Output of a DFT surrogate for materials that may not exist.

With ML-r2SCAN+rVV10, we obtain for C16H17NO2S (P21) a m_h of 11 m_0.
Calculations on Mg2NbRhO6 (R3) with ML-r2SCAN+U (remark: without LO-TO splitting) yield a maximum zone-center phonon frequency (no LO-TO splitting) of 760 cm-1.
With ML-r2SCAN with hybrid band edges, we obtain for the amorphous Ga0.8In0.2O1.29N0.14/GaN heterojunction (remark: a learned potential made the glass; this method failed a lab check) a CBO (Ga0.8In0.2O1.29N0.14 − GaN) of -0.5 eV.
With ML-DFT (r2SCAN), we obtain for the (100) PtAgSb surface (F-43m) a H adsorption energy (r2SCAN) of -0.1 eV.
Calculations on V6Bi3PdRu5W (Amm2) with ML-DFT (r2SCAN) yield a formation energy per atom of -0.1 eV atom⁻¹.
With ML-r2SCAN+rVV10 with HSE06 band edges, we obtain for the orthorhombic W2C(101)/CaAs(10-10) (P-62m) contact (remark: this method failed a lab check) a Φ_Bn of -0.1 eV.
Calculations on Tl2ZrBr2Cl4 (P21/m) with ML-r2SCAN+rVV10 yield a m_h of 1.5 m_0.
Calculations on Cs2SrI2Cl2 (I4/mmm) with ML-r2SCAN+rVV10 yield a m_h of 3.1 m_0.
Calculations on La5GeSe4 (I4/m) with ML-DFT (PBEsol) yield a modulus of rigidity (G) of 37 GPa.
Calculations on amorphous Mg53Zr40Al7 oxide with ML-r2SCAN+rVV10 (remark: a learned potential made the glass) yield a dens. of 4.2 g cm⁻³.
Calculations on NaSbO3/SrZrO3, strained to CaTiO3 (001) with an ML model of a dielectric-dependent hybrid + SOC (remark: this method failed a lab check) yield a VBO (NaSbO3 − SrZrO3) of -0.7 eV.
With ML-DD-RSH-CAM, we obtain for a sulfur-on-magnesium antisite in BeMgS2 (P-4m2) (remark: further charges may be stable) a (0/+) CTL above the VBM of 1.5 eV.